According to ML-r2SCAN + spin-orbit coupling, Cu4US5 in I4/m has a SOC-induced spin-splitting parameter α (conduction band) of 0.0000 eV Å.
At the ML-DFT-r2SCAN level, CaIn3SiAs3F24 in I-42d, #122 shows an ionic part of the relative permittivity of 5.3.
According to ML-DFT-r2SCAN, Ba3CaSn2O6 in P-3m1, #164 has a hole effective mass along the c axis of 1.60 m_e.
At the ML-DFT-r2SCAN level, Ga8Al3 in C2/m shows an imaginary dielectric function ε_2 (interband only) at 5 eV of 1.02.